Crystal  Symmetry  System  Theory  Remark  Formation energy with Fermi level in mid gap [eV]
In3O8P2  I-43d  interstitial H atom (H_i), at the chemical potential limit most favorable to the defect  ML-r2SCAN with HSE06 band edges  further charges may be stable  1.02
GeNa2O4Zn  Pna21  As substitutional on O (As_O), at the chemical potential limit most favorable to the defect  ML-r2SCAN with HSE06 band edges  further charges may be stable  2.51